* Ba4Ta4Al21Pd4 (P6/mmm, no. 191): ML-DFT-r2SCAN vibrational free energy F_vib at T = 1000 K -353 meV/atom
* Al3Se3Br (Pnma, no. 62): ML-r2SCAN+rVV10 vibrational free energy F_vib at T = 1000 K -376 meV/atom
* LiLaNiSn (F-43m, no. 216): ML-DFT-r2SCAN vibrational free energy F_vib at T = 1000 K -431 meV/atom
* PdAl3 (P63/mmc): ML-DFT-r2SCAN vibrational free energy F_vib at T = 1000 K -322 meV/atom